A fitted model's guesses for known or invented materials (not first-principles results):

Q: What does ML-r2SCAN+rVV10 give for a (421̄)-oriented surface of AgCuAl₂Te₂S₂ (#5)?
A: The specific surface energy is 0.5 J m⁻².

Task: estimate the ML-r2SCAN+rVV10 result for a (100)-oriented surface of MgBeSi₂P₄ (#5).
Answer: specific surface energy 1.2 J m⁻²